Estimates, from a fitted model

For each compound: ML-estimated a lattice parameter [Å]; ML-estimated shear modulus [GPa]; ML-estimated mean atomic volume [Å³/atom]; ML-estimated thermal conductivity [W/m·K]; ML-estimated polycrystalline bulk modulus [GPa]
Fm-3m MnFCu2 4.163 36 12.31 23 97
R-3m V7.05Co5.95 4.855 80 12.19 16 211
Pm-3m PrBNi3 4.126 55 13.08 21 137
I4mm LaPtB3 3.964 100 12.95 25 167
P-3m1 MnSeS 5.636 32 20.1 2.7 59
I-42d ZnNbNi2Sb2 6.63 54 17.56 5.3 116